Surrogate-model predictions

Q: What does ML-estimated HSE06 hybrid DFT give for interstitial N (Nᵢ) diffusion in 4H-carborundum (doubly negative)?
A: The migration barrier is 2.35 eV.

Q: What does ML-estimated HSE06 hybrid DFT give for the (Sn_Zr + P_O) complex in monoclinic zirconium(IV) oxide (P2₁/c)?
A: The binding energy (positive if they attract) (P_O(+5) + Sn_Zr(0) → P_O–Sn_Zr(+5)) is 0.82 eV.

Task: estimate the ML-HSE06 hybrid DFT result for the (Lu_Al + Be_Al) complex in θ-aluminum(III) oxide (C2/m).
Answer: binding energy (positive if they attract) (Be_Al(+1) + Lu_Al(0) → Be_Al–Lu_Al(+1)) 0.55 eV

Task: estimate the ML-estimated HSE06 hybrid DFT result for the (Coᵢ + Pd_Si) complex in diamond cubic elemental silicon.
Answer: binding energy (positive if they attract) (Fermi level at the valence band's top) 0.19 eV

Q: What does ML-HSE06 hybrid DFT give for vanadium in an interstitial position paired with Li in an interstitial position in wurtzite gallium mononitride (P6₃mc) (remark: shallow levels aren't counted)?
A: The transition level above valence band (+1/0) is 3.1 eV.

Task: estimate the ML-predicted HSE06 hybrid DFT result for the (Feᵢ + Sn_C) complex in diamond (carbon).
Answer: binding energy (positive if they attract) (Sn_C(0) + Fe_i(+1) → Sn_C–Fe_i(+1)) 0.28 eV

Q: What does ML-estimated HSE06 hybrid DFT give for the (Oᵢ + Re_Hf) complex in ordered Hf₀.₅Zr₀.₅O₂ (Pc) (ordered alloy)?
A: The binding energy (positive if they attract) (Re_Hf(-1) + O_i(-2) → Re_Hf–O_i(-3)) is -0.03 eV.

Task: estimate the ML-HSE06 hybrid DFT result for the (Naᵢ + O_As) complex in zinc blende gallium monoarsenide.
Answer: binding energy (positive if they attract) (Fermi level at the conduction band's bottom) 0.86 eV

Q: What does ML-predicted r2SCAN meta-GGA give for interstitial S (Sᵢ) diffusion in orthorhombic yttrium(III) fluoride (doubly negative)?
A: The migration barrier is 1.04 eV.

Q: What does ML-predicted HSE06 hybrid DFT give for the (V_Sr + In_Ti) complex in tetragonal strontium titanium trioxide?
A: The binding energy (positive if they attract) (In_Ti(-1) + v_Sr(0) + h⁺ → In_Ti–v_Sr(0)) is 0.37 eV.

Q: What does estimated HSE06 hybrid DFT give for interstitial Cl (Clᵢ) diffusion in bulk 2H-moly disulfide (singly negative)?
A: The migration barrier is 0.95 eV.

Task: estimate the ML-HSE06 hybrid DFT result for the (P_Si + Li_Si) complex in zinc blende Si₀.₅Ge₀.₅ (F-43m) (ordered alloy) (remark: shallow levels aren't counted).
Answer: transition level above valence band (0/-1) 0.29 eV

Task: estimate the ML-r2SCAN meta-GGA result for migration of the O_Co–V_Co pair in fluorite-type cobalt disilicide.
Answer: migration barrier 3.69 eV

Q: What does surrogate HSE06 hybrid DFT give for the (Oᵢ + Mo_Hf) complex in polar orthorhombic hafnium(IV) oxide (Pca2₁) (remark: shallow levels aren't counted)?
A: The transition level above valence band (-5/-6) is 5.45 eV.

Task: estimate the estimated HSE06 hybrid DFT result for the (V_P + Fe_Ga) complex in zinc blende gallium monophosphide (F-43m).
Answer: binding energy (positive if they attract) (between neutral defects) 1.59 eV

Task: estimate the estimated HSE06 hybrid DFT result for the (Beᵢ + Be_Al) complex in wurtzite aluminium nitride.
Answer: binding energy (positive if they attract) (Be_Al(-1) + Be_i(+2) → Be_Al–Be_i(+1)) 2.28 eV

Task: estimate the ML-estimated HSE06 hybrid DFT result for Al on La's site next to C on La's site in hexagonal La2O3 (P-3m1).
Answer: binding energy (positive if they attract) (Al_La(0) + C_La(-5) → Al_La–C_La(-5)) 0.48 eV

Q: What does ML-HSE06 hybrid DFT give for the (Coᵢ + Al_Ge) complex in rutile germanium(IV) oxide (P4₂/mnm)?
A: The binding energy (positive if they attract) (Al_Ge(-1) + Co_i(+3) → Al_Ge–Co_i(+2)) is 1.63 eV.

Task: estimate the ML-predicted HSE06 hybrid DFT result for the (Zn_Ge + P_Ge) complex in diamond-cubic germanium (Fd-3m).
Answer: binding energy (positive if they attract) (P_Ge(+1) + Zn_Ge(-2) → P_Ge–Zn_Ge(-1)) 0.9 eV

Task: estimate the estimated r2SCAN meta-GGA result for interstitial S (Sᵢ) diffusion in wurtzite zinc monoxide (doubly negative).
Answer: migration barrier 0.95 eV

Q: What does estimated HSE06 hybrid DFT give for the (Naᵢ + Cuᵢ) complex in beta-gallium sesquioxide?
A: The binding energy (positive if they attract) (Cu_i(-1) + Na_i(+1) → Cu_i–Na_i(0)) is 0.82 eV.

Q: What does estimated HSE06 hybrid DFT give for the (Si_O + In_Y) complex in cubic yttrium sesquioxide (Ia-3)?
A: The binding energy (positive if they attract) (between neutral defects) is 1.11 eV.

Task: estimate the ML-predicted HSE06 hybrid DFT result for the (V_Ga + Zr_In) complex in indium gallium zinc oxide (InGaZnO₄) (P2/m) (ordered alloy).
Answer: binding energy (positive if they attract) (Fermi level at the valence band's top) 0.64 eV

Q: What does ML-r2SCAN meta-GGA give for interstitial Mn (Mnᵢ) diffusion in rhombohedral yttrium oxide fluoride (net charge 0)?
A: The migration barrier is 1.86 eV.